Estimated by a model fitted to DFT

The (B_C–V_C) defect complex in C [Fd-3m] was studied in surrogate HSE, where its binding energy ((B_C-V_C)^{3-} from B_C^{-} + V_C^{2-}, isolated defects minus complex) equals 1.3 eV.
Within ML-predicted HSE, Be on Hf's site next to Si on Hf's site in monoclinic HfO2 [P21/c] is found to have a binding energy ((Be_Hf-Si_Hf)^{2-} from Be_Hf^{2-} + Si_Hf^{0}, isolated defects minus complex) of 0.83 eV.
Within ML-estimated HSE, the (V_Si–N_i) defect complex in zincblende Si0.5Ge0.5 [F-43m] (ordered mixed crystal) (remark: shallow levels aren't counted) is found to have a (+/0) CTL above the VBM of 0.11 eV.
Within ML-HSE, vacancy-mediated fluorine diffusion on the silicon sublattice in 3C-SiC (q = +1) is found to have a migration barrier of 7.45 eV.
The (As_Mg–F_O) defect complex in MgO was studied in ML-estimated HSE (remark: shallow levels aren't counted), where its (-/2-) CTL above the VBM equals 6.37 eV.
Within ML-estimated HSE, the (C_Zr–Si_Zr) defect complex in ordered Hf0.5Zr0.5O2 [Pc] (ordered mixed crystal) (remark: shallow levels aren't counted) is found to have a (2-/4-) CTL above the VBM of 4.95 eV.
The (P_O–S_O) defect complex in α-quartz SiO2 [P3_221] was studied in estimated HSE (remark: shallow levels aren't counted), where its (+/0) CTL above the VBM equals 3.67 eV.
The (C_La–Sb_Al) defect complex in rhombohedral LaAlO3 [R-3c] was studied in ML-estimated HSE, where its binding energy ((C_La-Sb_Al)^{-} from C_La^{-} + Sb_Al^{0}, isolated defects minus complex) equals 1.7 eV.
The (Fe_Ge–Y_Ge) defect complex in alpha-quartz GeO2 [P3_121] was studied in ML-HSE, where its binding energy (neutral pair from neutral constituents, isolated defects minus complex) equals 1 eV.
Within estimated HSE, the (Hf_Zn–Y_Zn) defect complex in ZnSe (remark: shallow levels aren't counted) is found to have a (3+/2+) CTL above the VBM of 1.61 eV.
Within estimated HSE, the (K_Ga–H_i) defect complex in monoclinic Ga2O3 is found to have a binding energy (neutral pair from neutral constituents, isolated defects minus complex) of 3.9 eV.
Within ML-estimated HSE, the (O_Ga–Sn_Ga) defect complex in InGaZnO4 [P2/m] (ordered mixed crystal) is found to have a binding energy ((O_Ga-Sn_Ga)^{3+} from O_Ga^{2+} + Sn_Ga^{+}, isolated defects minus complex) of -0.59 eV.
The (Be_Sn–Sb_Sn) defect complex in rutile SnO2 [P4_2/mnm] was studied in ML-estimated HSE, where its binding energy ((Be_Sn-Sb_Sn)^{2+} from Be_Sn^{+} + Sb_Sn^{+}, isolated defects minus complex) equals -0.02 eV.
Within ML-predicted r²SCAN, vacancy-mediated chlorine diffusion on the nitrogen sublattice in GaN (q = +3) is found to have a migration barrier of 3.86 eV.
Mn migration by the interstitial mechanism in Al2O3 [R-3c] (corundum, charge +4) was studied in ML-predicted HSE, where its migration barrier equals 3.62 eV.
Vacancy-mediated zinc diffusion on the nitrogen sublattice in TiN was studied in estimated r²SCAN, where its migration barrier equals 3.37 eV.
The (Ba_Zr–Ti_Zr) defect complex in baddeleyite (ZrO2) was studied in ML-predicted HSE, where its binding energy (neutral pair from neutral constituents, isolated defects minus complex) equals 1.01 eV.
Within estimated HSE, phosphorus interstitial migration in bixbyite Y2O3 (q = +3) is found to have a migration barrier of 2.01 eV.
Si on Ge's site next to Te on Ge's site in diamond-cubic Ge [Fd-3m] was studied in ML-predicted HSE, where its binding energy (Fermi energy at mid-gap, isolated defects minus complex) equals -0.08 eV.
Vacancy-mediated fluorine diffusion on the oxygen sublattice in tetragonal SrTiO3 (q = +3) was studied in ML-estimated r²SCAN, where its migration barrier equals 0.69 eV.
Within ML-predicted r²SCAN, molybdenum interstitial migration in wurtzite BeO (q = 0) is found to have a migration barrier of 1.73 eV.
Within surrogate HSE, the (K_i–Ni_i) defect complex in 2H-WSe2 (remark: shallow levels aren't counted) is found to have a (2+/+) CTL above the VBM of 0.38 eV.
The (Ge_Si–Pd_Si) defect complex in Si was studied in surrogate HSE, where its binding energy ((Ge_Si-Pd_Si)^{2+} from Ge_Si^{0} + Pd_Si^{2+}, isolated defects minus complex) equals 0.04 eV.
Within surrogate HSE, C on O's site next to Cl on O's site in wurtzite ZnO [P63mc] is found to have a binding energy ((C_O-Cl_O)^{3+} from C_O^{2+} + Cl_O^{+}, isolated defects minus complex) of -0.62 eV.